formula & space group & case & functional & result \\
\hline
PdRhSn & P-62m & - & ML-r2SCAN & bulk elastic modulus 168 GPa \\
C13H16I2N4O (010) surface & P-1 & from the bulk band edges & ML-HSE06 & valence band maximum below the vacuum level 5.6 eV \\